Fe5NbTi2B [Pbam] by ML-r2SCAN meta-GGA -> lowest plasma frequency 1.89 eV